Surrogate-model predictions

Compound, Functional, Remark, Work of separation [J/m²]
Ti₄O₅(100) (I4/m)/K₂PtS₂(011) (Immm) interface, ML-r²SCAN+rVV10, this method failed a lab check: work of separation, 0.72
Hf(0001) (P6₃/mmc)/NiSi₂(110) (Fm3̄m) interface, ML-r²SCAN+rVV10, -, 3.77